{"formula": "Na₄NpO₅", "sg": "I4/m", "xc": "ML-HSE06", "high-frequency dielectric constant": 3.2}
{"formula": "AlBGaN₃", "sg": "R3m", "xc": "ML-r²SCAN", "electronic dielectric permittivity ε_el (r2SCAN meta-GGA)": 4.5}
{"formula": "CdGeTe₂", "sg": "P6₃22", "xc": "ML-HSE06, on the structure from r²SCAN+rVV10", "electronic contribution to the relative permittivity at the HSE06 level": 16}
{"formula": "Na3TaO3S", "sg": "R3c", "xc": "ML-r²SCAN", "high-frequency dielectric constant": 3.0}
{"formula": "As₄BeCdSi₆", "sg": "P1̄", "xc": "ML-HSE06", "high-frequency dielectric constant": 11}
{"formula": "Ag2Sn3AuF9", "sg": "P63/m", "xc": "ML-r²SCAN", "electronic dielectric permittivity ε_el (r2SCAN meta-GGA)": 3.7}
{"formula": "Ti3H18C9N4O", "sg": "P-1", "xc": "ML-r²SCAN", "high-frequency dielectric constant": 3.5}
{"formula": "Ca₂H₂In₆N₂O₁₃Ti₂", "sg": "Pna2₁", "xc": "ML-HSE06", "high-frequency dielectric constant": 4.2}
{"formula": "TlCrO3F", "sg": "P1", "xc": "ML-HSE06, on the structure from r²SCAN", "electronic contribution to the relative permittivity at the HSE06 level": 3.6}
{"formula": "Pb4Si3GeO12", "sg": "R3m", "xc": "ML-HSE06", "high-frequency dielectric constant": 4.0}
{"formula": "Th2SbON", "sg": "I-4m2", "xc": "ML-r²SCAN", "high-frequency dielectric constant": 12}
{"formula": "Ca₃HfN₆Zr₂", "sg": "C2/m", "xc": "ML-HSE06", "high-frequency dielectric constant": 7.5}
{"formula": "Cs₃K₃Sb₄ZnZr", "sg": "P3̄1c", "xc": "ML-HSE06", "high-frequency dielectric constant": 5.7}
{"formula": "F₂N₄Pd", "sg": "Pca2₁", "xc": "ML-HSE06", "high-frequency dielectric constant": 2.9}
{"formula": "C₁₈H₂₆", "sg": "P1̄", "xc": "ML-HSE06", "high-frequency dielectric constant": 2.7}
{"formula": "HgZn2BeTe4", "sg": "P-42m", "xc": "ML-r²SCAN", "electronic dielectric permittivity ε_el (r2SCAN meta-GGA)": 8}
{"formula": "RaBe2N2", "sg": "I4/mcm", "xc": "ML-HSE06", "high-frequency dielectric constant": 4.9}
{"formula": "FeGaMgO₄", "sg": "Pm", "xc": "ML-HSE06, on the structure from r²SCAN+U", "high-frequency dielectric constant": 3.9}
{"formula": "Na₂O₁₁Pa₂Ta₂", "sg": "C2/c", "xc": "ML-r²SCAN", "high-frequency dielectric constant": 4.4}
{"formula": "CsHgNpTe3", "sg": "Cmcm", "xc": "ML-r²SCAN", "electronic dielectric permittivity ε_el (r2SCAN meta-GGA)": 7.5}
{"formula": "AlLiS₄Sn", "sg": "I4̄", "xc": "ML-r²SCAN", "high-frequency dielectric constant": 4.6}
{"formula": "BeCaO₁₀PRbTa₂", "sg": "P2₁", "xc": "ML-r²SCAN", "high-frequency dielectric constant": 3.4}
{"formula": "GdO₄Te", "sg": "P2₁/c", "xc": "ML-HSE06", "high-frequency dielectric constant": 4.2}
{"formula": "F₉LiSn₂", "sg": "P3", "xc": "ML-HSE06", "high-frequency dielectric constant": 2.1}
{"formula": "Sr3CdZnAs2Se2", "sg": "R3m", "xc": "ML-r²SCAN", "electronic dielectric permittivity ε_el (r2SCAN meta-GGA)": 7.6}
{"formula": "F₁₂PdTi₂", "sg": "P31m", "xc": "ML-HSE06", "high-frequency dielectric constant": 2.7}
{"formula": "KLiPbSe2", "sg": "C2/m", "xc": "ML-r²SCAN and r²SCAN+rVV10", "high-frequency dielectric constant": 5.4}
{"formula": "CdIn2S4", "sg": "Imma", "xc": "ML-r²SCAN", "high-frequency dielectric constant": 6.8}
{"formula": "CaO₆PdY₂", "sg": "P2₁/c", "xc": "ML-r²SCAN+U and HSE06", "high-frequency dielectric constant": 4.7}
{"formula": "N₄SrTa₂", "sg": "Cc", "xc": "ML-HSE06", "high-frequency dielectric constant": 5.0}
{"formula": "CsH₆In₃Si₃Sr₃", "sg": "Cm", "xc": "ML-HSE06", "high-frequency dielectric constant": 8}
{"formula": "Ba₃NP", "sg": "P6₃/mmc", "xc": "ML-HSE06", "high-frequency dielectric constant": 7.8}